| Compound | Space group | Case | Method | Ionization potential [eV] |
|---|---|---|---|---|
| Li8CaMg7P8 | F-43m | (110)-oriented surface | ML-r2SCAN+rVV10 | 4.4 |
| AlTe | Cmc21 | (100)-oriented surface | ML-r2SCAN+rVV10 | 5.3 |
| CuZn3AlSe5 | Cm | (010) surface | ML-r2SCAN | 5.4 |
| Rb2Cd(CO3)2 | R-3m | (0001)-oriented surface | ML-r2SCAN | 3.9 |
| RbY2AsTe2 | P63/mmc | (10-18)-oriented surface | ML-r2SCAN+rVV10 | 4.1 |
| CsCuThO3 | Cmcm | (010)-oriented surface | ML-r2SCAN+rVV10 | 2.4 |
| K2Y4Cu4Se9 | C2/m | (100)-oriented surface | ML-r2SCAN+rVV10 | 4.2 |
| BaNiAs2O7 | P-1 | (001)-oriented surface | ML-r2SCAN | 5.8 |